Surrogate-model predictions

Task: estimate the ML-HSE result for Cu_{i}–Na_{i} in Si (silicon) (remark: shallow levels aren't counted).
Answer: (+/0) defect level above the top of the valence band 0.95 eV

Task: estimate the ML-predicted HSE result for I on N's site next to Li on B's site in h-BN in P63/mmc (remark: shallow levels aren't counted).
Answer: (+/0) defect level above the top of the valence band 2.53 eV

Task: estimate the estimated HSE result for Ni_{Y}–Ti_{Y} in cubic yttria in Ia-3, No. 206 (remark: shallow levels aren't counted).
Answer: (2-/3-) defect level above the top of the valence band 5.24 eV

Task: estimate the ML-HSE result for Mg_{C}–Fe_{i} in 4H-silicon carbide (remark: shallow levels aren't counted).
Answer: (+/0) defect level above the top of the valence band 1.18 eV

Task: estimate the surrogate HSE result for Li on Al's site next to a vacancy of O in alpha-Al2O3 in R-3c (remark: shallow levels aren't counted).
Answer: (+/0) defect level above the top of the valence band 0.75 eV

Q: What does ML-HSE give for Mg_{Ti}–Zr_{Ti} in anatase (titanium dioxide) (remark: shallow levels aren't counted)?
A: The (2+/+) defect level above the top of the valence band is 0.54 eV.

Task: estimate the ML-HSE result for Se on O's site next to Si on O's site in monoclinic ZrO2 in P21/c (remark: shallow levels aren't counted).
Answer: (6+/4+) defect level above the top of the valence band 2.37 eV

Task: estimate the estimated HSE result for Ga_{Ti}–Si_{Sr} in tetragonal STO (remark: shallow levels aren't counted).
Answer: (+/-) defect level above the top of the valence band 3.07 eV

Task: estimate the ML-predicted HSE result for Si on S's site next to Sr on Zn's site in zinc-blende ZnS in F-43m (remark: shallow levels aren't counted).
Answer: (+/0) defect level above the top of the valence band 0.64 eV

Q: What does surrogate HSE give for As_{O}–Si_{La} in hexagonal lanthana (remark: shallow levels aren't counted)?
A: The (4+/2+) defect level above the top of the valence band is 2.18 eV.

Task: estimate the ML-estimated HSE result for Sr_{Ga}–Na_{i} in β-gallium(III) oxide in C2/m, No. 12 (remark: shallow levels aren't counted).
Answer: (+/0) defect level above the top of the valence band 0.6 eV

Q: What does ML-estimated HSE give for Cd_{Hf}–Vac_{O} in HfO2 (hafnia) in Pca2_1, No. 29 (remark: shallow levels aren't counted)?
A: The (2-/4-) defect level above the top of the valence band is 5.68 eV.

Q: What does surrogate HSE give for W_{Si}–Cl_{i} in zircon-type ZrSiO4 (remark: shallow levels aren't counted)?
A: The (-/2-) defect level above the top of the valence band is 6.12 eV.

Task: estimate the surrogate HSE result for C_{i}–H_{i} in alpha-quartz silica (remark: shallow levels aren't counted).
Answer: acceptor ionization energy (0/-) 4.53 eV

Task: estimate the ML-HSE result for Y_{Ga}–N_{i} in GaN (gallium nitride) (remark: shallow levels aren't counted).
Answer: (3+/2+) defect level above the top of the valence band 0.09 eV

Q: What does estimated HSE give for S_{O}–W_{Ge} in α-quartz germania (remark: shallow levels aren't counted)?
A: The (2+/+) defect level above the top of the valence band is 2.73 eV.

Task: estimate the surrogate HSE result for As_{O}–N_{O} in HfZrO4 (HZO) in Pc, No. 7 (modeled as an ordered alloy) (remark: shallow levels aren't counted).
Answer: (0/2-) defect level above the top of the valence band 3.14 eV

Q: What does ML-estimated HSE give for Ga_{Al}–Ni_{i} in AlN (aluminum nitride) (remark: shallow levels aren't counted)?
A: The acceptor ionization energy (0/-) is 5.45 eV.

Task: estimate the surrogate HSE result for Pd_{C}–Fe_{i} in cubic diamond (carbon) (remark: shallow levels aren't counted).
Answer: (-/2-) defect level above the top of the valence band 5.19 eV

Task: estimate the ML-predicted HSE result for a pair made of a F atom occupying an O lattice site and a vanadium interstitial defect in C-type scandia (remark: shallow levels aren't counted).
Answer: (4+/3+) defect level above the top of the valence band 2.1 eV

Task: estimate the estimated HSE result for F_{P}–N_{P} in GaP (gallium phosphide) (remark: shallow levels aren't counted).
Answer: (+/0) defect level above the top of the valence band 1.06 eV

Q: What does ML-HSE give for Re_{Zn}–Vac_{O} in ZnO (zinc oxide) (remark: shallow levels aren't counted)?
A: The (3+/2+) defect level above the top of the valence band is 1.11 eV.

Task: estimate the ML-HSE result for interstitial Ni next to interstitial O in zinc-blende SiGe in F-43m (an ordered alloy) (remark: shallow levels aren't counted).
Answer: (+/0) defect level above the top of the valence band 0.05 eV

Task: estimate the ML-HSE result for P_{Si}–Sr_{Si} in β-silicon nitride in P6_3/m, No. 176 (remark: shallow levels aren't counted).
Answer: (2+/+) defect level above the top of the valence band 0.14 eV

Q: What does ML-predicted HSE give for As on Sn's site next to interstitial Co in rutile SnO2 in P42/mnm (remark: shallow levels aren't counted)?
A: The (3+/2+) defect level above the top of the valence band is 1.55 eV.

Task: estimate the ML-HSE result for Cl_{N}–Si_{i} in Si2N2O (disilicon dinitride oxide) in Cmc2_1, No. 36 (remark: shallow levels aren't counted).
Answer: (-/2-) defect level above the top of the valence band 5.47 eV

Q: What does ML-estimated HSE give for C on O's site next to Ga on Be's site in wurtzite BeO in P63mc (remark: shallow levels aren't counted)?
A: The (2+/+) defect level above the top of the valence band is 2.03 eV.

Task: estimate the ML-predicted HSE result for K_{Hf}–N_{i} in zircon-type hafnium silicate (remark: shallow levels aren't counted).
Answer: (+/0) defect level above the top of the valence band 1.34 eV

Task: estimate the ML-predicted HSE result for Ge_{Zn}–W_{Ga} in InGaZnO4 (IGZO) in P2/m, No. 10 (modeled as an ordered alloy) (remark: shallow levels aren't counted).
Answer: (5+/4+) defect level above the top of the valence band 1.55 eV

Q: What does ML-estimated HSE give for Cd_{Ga}–La_{In} in CuAu-I ordered As2GaIn in P-4m2, No. 115 (modeled as an ordered alloy) (remark: shallow levels aren't counted)?
A: The acceptor ionization energy (0/-) is 0.1 eV.

Q: What does surrogate HSE give for Re_{W}–Zn_{W} in 2H-tungsten diselenide (remark: shallow levels aren't counted)?
A: The acceptor ionization energy (0/-) is 0.31 eV.

Task: estimate the ML-HSE result for Cl_{As}–Zn_{Ga} in GaAs (gallium arsenide) (remark: shallow levels aren't counted).
Answer: (+/-) defect level above the top of the valence band 1.28 eV